Estimates for ideal, clean interfaces

ScB2 (10-11) on a cubic ZrO2 (110) substrate | ML-r²SCAN+rVV10 (remark: this method failed a lab check: work of separation) | work of separation per unit area: 2 J/m²
P63/mmc C(0001) on F-43m CdSe(111)A | ML-r²SCAN+rVV10 (remark: this method failed a lab check: work of separation) | work of separation per unit area: 0.2 J/m²
FePt (001) on a Sr2Nb5O9 (001) substrate | ML-r²SCAN+rVV10 | work of separation per unit area: 2 J/m²
PrHg (111) on a Ti2N (210) substrate | ML-r²SCAN+rVV10 | work of separation per unit area: 2.5 J/m²
Pm-3m YAg(100) on P-1 CaGe2O5(10-1) | ML-r²SCAN+rVV10 (remark: this method failed a lab check: work of separation) | work of separation per unit area: 4.1 J/m²
TaB2 (10-11) on an AgI (110) substrate | ML-r²SCAN+rVV10 (remark: this method failed a lab check: work of separation) | work of separation per unit area: 0.8 J/m²
Fddd TiGe2(010) on Fddd TiSi2(010) | ML-r²SCAN+rVV10 | work of separation per unit area: 2.8 J/m²
Co2FeSi (111) on a Na (111) substrate | ML-r²SCAN+rVV10 | work of separation per unit area: 1.6 J/m²
Re(0001) on Al2O3(11−20) (corundum structure) | ML-r²SCAN+rVV10 (remark: this method failed a lab check: a work of adhesion's change between two substrates) | interface separation energy: 1.6 J/m²
P63/mcm Ti5Si3(10-10) on Cmcm TaB(001) | ML-r²SCAN+rVV10 | work of separation per unit area: 4.6 J/m²
Pm-3m YPd3(100) on Cmcm LaRh(010) | ML-r²SCAN+rVV10 | work of separation per unit area: 3.1 J/m²
ZrSi2 (001) on a PtGe (011) substrate | ML-r²SCAN+rVV10 | work of separation per unit area: 2 J/m²
Pm-3m ThRh3(111) on P63/mmc PdTe(10-10) | ML-r²SCAN+rVV10 | work of separation per unit area: 2.5 J/m²
Ni3C (10-14) on an In (001) substrate | ML-r²SCAN+rVV10 | work of separation per unit area: 3.1 J/m²
Zr (0001) on top of MoB (110) | ML-r²SCAN+rVV10 (remark: this method has passed no lab check, and failed one on pairs that react) | interface separation energy: 4.4 J/m²
ScAl3 (100) on a PtCoO2 (0001) substrate | ML-r²SCAN+rVV10 | work of separation per unit area: 6.5 J/m²
Y (0001) on top of VB (101) | ML-r²SCAN+rVV10 (remark: this method has passed no lab check, and failed one on pairs that react) | interface separation energy: 3.2 J/m²
ZrGe2 (010) on a Zr3Si (100) substrate | ML-r²SCAN+rVV10 | work of separation per unit area: 3.7 J/m²
Tm (0001) on a CaCN2 (11-20) substrate | ML-r²SCAN+rVV10 (remark: this method failed a lab check: work of separation) | work of separation per unit area: 1.4 J/m²
I-42m Cu2CdGeTe4(001) on I-42d ZnSnAs2(100) | ML-r²SCAN+rVV10 | work of separation per unit area: 1.2 J/m²
cubic HfO2 (110) on a Na3As (0001) substrate | ML-r²SCAN+rVV10 | work of separation per unit area: 0.7 J/m²
ZrSi (010) on a RbAu (100) substrate | ML-r²SCAN+rVV10 (remark: this method failed a lab check: work of separation) | work of separation per unit area: 1.1 J/m²
Cmcm FeAl6(111) on Pc Ag2ZnSiO4(010) | ML-r²SCAN+rVV10 (remark: this method failed a lab check: work of separation) | work of separation per unit area: 2.1 J/m²
Sn (110) on a Ba2Nb5O9 (001) substrate | ML-r²SCAN+rVV10 | work of separation per unit area: 1 J/m²
PdCoO2 (01-12) on a PtCoO2 (0001) substrate | ML-r²SCAN+rVV10 | work of separation per unit area: 3.8 J/m²
Pt2Te3 (0001) on a rhombohedral InSe (0001) substrate | ML-r²SCAN+rVV10 (remark: this method failed a lab check: work of separation) | work of separation per unit area: 0.3 J/m²
AgTcO4 (001) on a ferroelectric orthorhombic HfO2 (100) substrate | ML-r²SCAN+rVV10 | work of separation per unit area: 1.8 J/m²
LaCuO3 (11-20) on a LaSb (100) substrate | ML-r²SCAN+rVV10 | work of separation per unit area: 2.2 J/m²
K (100) on a NbTe2 (20-1) substrate | ML-r²SCAN+rVV10 | work of separation per unit area: 0.9 J/m²
SiSe2 (110) on a CaZrO3 (010) substrate | ML-r²SCAN+rVV10 | work of separation per unit area: 0.4 J/m²
CrGeTe3 (0001) on a Ca3GeO (011) substrate | ML-r²SCAN+rVV10 | work of separation per unit area: 0.7 J/m²
V3Sb (110) on a Ru (0001) substrate | ML-r²SCAN+rVV10 | work of separation per unit area: 5.5 J/m²